# A fitted model's guesses (not first-principles results)

Within ML-HSE06, a H interstitial defect in Bi2O2Se (C2/c, No. 15) (remark: further charges may be stable) is found to have a transition level above valence band (+1/0) of 1.6 eV.